According to ML-r2SCAN+U, WVN4O14 [R-3, No. 148] has a mdh* of 12 m_0.

According to ML-r2SCAN+U, PaLi2O3 [Cmmm, No. 65] has a mdh* of 14 m_0.

At the ML-r2SCAN+rVV10 level, Sn8SeS7 [R3] shows a mdh* of 1.5 m_0.

At the ML-DFT-r2SCAN level, ZrSrGeO5 [C2/c, No. 15] shows a mdh* of 6 m_0.

At the ML-r2SCAN+rVV10 level, GaSe2H [Pm, No. 6] shows a mdh* of 1.5 m_0.

At the ML-r2SCAN+rVV10 level, CaZnSbBr [R-3m] shows a mdh* of 2.0 m_0.

According to ML-r2SCAN+U, CoK3O4 [I-42m, No. 121] has a mdh* of 12 m_0.

At the ML-r2SCAN+U level, CrAl3K2O8 [C2, No. 5] shows a mdh* of 7 m_0.

According to ML-r2SCAN+rVV10, C24Li24O2S6 [P-1, No. 2] has a mdh* of 3.3 m_0.

According to ML-DFT-r2SCAN, V5NdO14 [Cm, No. 8] has a mdh* of 9 m_0.

At the ML-r2SCAN+rVV10 level, NaLiSr2Cl6 [R3] shows a mdh* of 10 m_0.

According to ML-DFT-r2SCAN, MoSb2O6 [P-1, No. 2] has a mdh* of 3.2 m_0.